Machine-learning estimates for possibly hypothetical materials.

crystal  space group  case  theory  result
chalcopyrite SnZnSb2  -  T = 300 K  ML-r2SCAN+rVV10  isotopically pure lattice thermal conductivity 13 W/(m·K)
Zr6HfSc2  C2/m, No. 12  -  ML-r2SCAN  free-carrier plasma frequency 2.9 eV
NiCa3Ge3(001) surface  C2/m, No. 12  -  ML-r2SCAN  surface energy γ 0.7 J/m^2
interface between BaSi6 and Si(110)  -  -  ML-r2SCAN  interfacial energy per unit area (γ_int) 0.4 J/m^2
LaMnAgSi2  I-4m2  -  ML-r2SCAN  ΔEf -0.6 eV/atom
Ir on BAs(001)  -  -  ML-r2SCAN  interfacial energy per unit area (γ_int) 1.1 J/m^2
Ti6C4Al  I4mm, No. 107  -  ML-r2SCAN  shear modulus of elasticity 132 GPa
Sc3GaCo4Ir4Pt20  P-3m1  -  ML-r2SCAN  free-carrier plasma frequency 3.4 eV